Learned estimates of DFT results for known or invented materials (not first-principles results).

We ran ML-r2SCAN+rVV10 on AsHF4 (space group P21/c) and found that its modulus of elasticity is 20.6 GPa.